SrSnAsN in #24, (010) slab by ML-r²SCAN → E_surf 0.7 J m-2
Zr9Se2 in #55 by ML-r²SCAN → average linear thermal expansivity at room temperature 9 ×10⁻⁶ K⁻¹
YCuP2S6 in #4, S-on-Cu antisite by ML-DD-RSH-CAM (remark: further charges may be stable) → (0/-) CTL above the VBM 1.7 eV
NaLiNiGeO4 in #31, neutral vacant O site, O-rich by ML-r²SCAN+U → formation energy 3.9 eV
La3(HPO4)(H2PO4) in Cm by ML-r²SCAN → electron effective mass m* 7 m_e
Au2P2S6 in #166 by ML-HSE06 → estimated band-gap energy 1.8 eV
CaS (calcium sulphide) in #225, Mg at an interstitial site, in the growth that favours it most by ML-r²SCAN with HSE06 band edges (remark: further charges may be stable) → defect formation energy E^f for a mid-gap Fermi level 1.1 eV
Cd2AuCN4 in #31 by ML-r²SCAN → rigidity modulus 22 GPa